MnCoAlSi (space group P-6m2), Si migration by the vacancy mechanism, path: the easiest
functional: ML-r²SCAN on a learned potential's paths
diffusion barrier: 1.14 eV

NbNd2KS6 (space group C2/m, No. 12)
functional: ML-r2SCAN
clamped-ion dielectric permittivity ε(∞): 6.12